Task: estimate the ML-r2SCAN with HSE06 band edges result for TaB2 deposited on Si(111) (remark: this method failed a lab check).
Answer: Schottky barrier to the conduction band 0.52 eV

Task: estimate the ML-r2SCAN+rVV10 with HSE06 band edges result for the cubic ScAl3(110)/orthorhombic RuAl2(111) interface (remark: this method failed a lab check).
Answer: Schottky barrier to the conduction band 0.79 eV